Estimates from a network trained on simulations for known or invented materials

With ML-r2SCAN meta-GGA, we obtain for Sm$_3$O$_4$Cl (R-3m) a bulk modulus B of 85 GPa.

With ML-r2SCAN meta-GGA, we obtain for Ta$_3$P$_2$(100) surface (P4/mbm) a surface energy γ of 1.90 J m⁻².

With ML-r2SCAN+rVV10, we obtain for Nb$_{12}$Si$_3$Ir$_7$Rh$_{14}$ (P-3m1) a modulus of rigidity (G) of 112 GPa.

With ML-r2SCAN meta-GGA, we obtain for SrEu2O4 (Cmcm) a high-frequency dielectric constant of 4.39.

With ML-r2SCAN+rVV10 with HSE06 band edges, we obtain for a Ni$_3$P(100) contact to CuBSe$_2$(110) (remark: this method failed a lab check) a Schottky barrier to the conduction band of 1.57 eV.

Calculations on Ca on In's site in InPS4 (I-4) (in the growth that favours it most) with ML-r2SCAN with HSE06 band edges (remark: further charges may be stable) yield a defect formation energy E^f for a mid-gap Fermi level of 0.71 eV.

Calculations on AgRu$_2$Sc$_3$ (P4/mmm) with ML-r2SCAN meta-GGA yield an ω$_p$ of 4.75 eV.

With ML-r2SCAN meta-GGA, we obtain for Rh$_2$PtPd$_2$Fe$_2$Zn$_6$ (P2$_1$/c) an estimated band-gap energy of 0.00 eV.